We note that Hf₁.₇₆Cu₁.₂₄ has an ML-estimated shear modulus of 56 GPa.